Estimates, from a fitted model

Columns: ML-estimated melting point T_m [kelvins]; ML-estimated thermal conductivity [W m⁻¹ K⁻¹]
Al4 Mn2 O29 Si6 Tb6 | 1900 2.94
Ag2 O4 Sn1 Sr1 | 1400 2.23
Co1 Ru2 Sn1 | 1700 36.2
Br6 Ca1 Rb4 | 950 0.78
Cs0.97Rb0.03O1.87 | 720 0.94
Au1 Cl4 Cu1 | 520 1.28
RbMgI3 | 740 0.52
F7 Ni2 | 680 4.17
Cu1 Mo1 | 1600 61
tetragonal O4 P1 Rh1 (P42/mnm, tetragonal) | 1300 12.7
ScIn | 1600 30.6
F2 Te1 | 590 1.89
S1 Sb1 | 870 1.44
Ag1 Ca2 | 880 55
Gd1 Pd2 | 1700 16.8
Tb2Ru3P5 | 1800 10.7
Tm2Zn | 1300 12.2
Ta3Te | 2200 13.0
C6 F1 N2 O1 Se4 | 520 1.76
Ce1 Sb1 Se1 | 1900 4.90
GaCu | 760 69
Ca0.9Sr0.1F2 | 1500 5.2
Ga7 Li1 | 490 33.2
Mg2SrSi6N5Br15 | 700 1.06
monoclinic tin tetrachloride (C2/c, monoclinic) | 290 1.18
RbYF4 | 1200 2.52
lead tetrabromide | 390 0.55
Cl3 H9 N2 | 400 1.79
Br1 Cd1 I1 | 770 0.82
C1 Cl22 Cs9 Nd3 | 900 0.433
Cs2Se | 920 0.78
Cs1 Pb1 | 760 0.56